Crystal  Space group  Case  Functional  Remark  Result
NaK2ErI6  C2, #5  -  ML-r²SCAN+rVV10  without LO-TO splitting  highest-frequency Γ mode without LO–TO splitting 161 1/cm
AlAs/Zn0.75Hg0.25S, pseudomorphic on InP(110)  -  -  ML-HSE06 with spin–orbit coupling  this method failed a lab check  VBM of AlAs relative to Hg0.25Zn0.75S 0.60 eV
Cs2CdGeSe4  I-42m  (101) surface, from the bulk band edges  ML-DFT (r2SCAN)  -  ionization potential 4.63 eV
Ca2ScGaO5  Ima2  -  ML-DFT (r2SCAN)  -  electronic contribution to the dielectric constant from r2SCAN 3.70
ZnTaNbO6  P2_12_12, #18  -  ML-r²SCAN+U and HSE06  -  optical dielectric constant 4.73
amorphous Bi0.78Te0.22O1.61  -  -  ML-r²SCAN+rVV10  a learned potential made the glass  Young's modulus 40.4 GPa
CuCd2GaSe4  Pmn21  (100) surface  ML-r²SCAN+rVV10  -  surface formation energy 0.49 J m-2
Ba2SrOs3Sc3P6  F222, #22  -  ML-DFT (r2SCAN)  -  formation energy from the elements -1.11 eV atom⁻¹
Ru63Cu  Fmm2, #42  -  ML-DFT (r2SCAN)  -  formation energy from the elements 0.03 eV atom⁻¹
Y11Si10  I4/mmm, #139  (112) face  ML-DFT (r2SCAN)  -  E_vac − EF 3.05 eV
tetragonal Ta2Si(101) contact to tetragonal Ca4As2O(001)  -  -  ML-r²SCAN+rVV10 with HSE06 band edges  this method failed a lab check  Ec − EF at the interface 0.35 eV
amorphous Sn0.55Zr0.3Ba0.15O1.85  -  -  ML-r²SCAN+rVV10  a learned potential made the glass  Young's modulus 105 GPa
Bi5GaSi6O21  C2, #5  -  ML-DFT (r2SCAN)  -  mean linear CTE at 300 K 4.7 ppm/K
Mg4ZnHf3N8  R-3m  -  ML-DFT (r2SCAN)  -  formation energy from the elements -1.25 eV atom⁻¹
HfIr3 on AlAs(001)  -  -  ML-r²SCAN with HSE06 band edges  this method failed a lab check  Ec − EF at the interface 0.82 eV
TlAgTe2  I-42d  -  ML-r²SCAN+rVV10  -  formation energy from the elements -0.13 eV atom⁻¹
Mg(0001)/TiSi2(111) (C49 structure) interface  -  -  ML-r²SCAN+rVV10  this method failed a lab check  interfacial work of separation 1.56 J m-2
La0.5Y0.5InO3/SrSnO3 on BaHf0.75Ti0.25O3(001)  -  -  an ML model of a dielectric-dependent hybrid with spin–orbit coupling  this method failed a lab check  VBM of La0.5Y0.5InO3 relative to SrSnO3 0.67 eV
Ag2GeTeS2  Imm2, #44  (100) face, from the bulk band edges  ML-hybrid DFT (HSE06)  -  ionization potential 5.65 eV
1L WS2/Ta(111)  -  -  ML-r²SCAN+rVV10 with HSE06 band edges  this method failed a lab check  Ec − EF at the interface 0.62 eV
Ni(001)/C(111) (diamond structure) interface  -  -  ML-r²SCAN+rVV10 with HSE06 band edges  -  Ec − EF at the interface 3.98 eV
amorphous Al0.83Bi0.09Hf0.08OxNy (N/(N+O) = 0.37)  -  -  ML-DFT (r2SCAN)  a learned potential made the glass  zero-frequency dielectric constant 11.8
Tb4PtGa12  Im-3m, #229  (211) face  ML-DFT (r2SCAN)  -  surface formation energy 1.20 J m-2
PaNiSn  F-43m, #216  (331) face  ML-DFT-PBEsol  -  E_vac − EF 3.76 eV